Estimates, from a fitted model

For each compound: ML-estimated static dielectric constant ε(0); ML-estimated bulk modulus [gigapascals]; ML-estimated melting point T_m [kelvin]
ZnBr, 7.5 19 640
Ba3Ga2Cl2O5, 12 67 1600
orthorhombic HoBiO₃ (#62), 36 100 1700
Rb₂CaPdCl₆, 6.4 25 900
Ge3Bi2S9, 16 24 950
K₂Gd₅F₁₇, 9 74 1400
S₀.₅Se₃.₅O₁₁, 7.8 20 390
Ba₂Zn₀.₅Mg₀.₅Ge₂O₇, 9 80 1700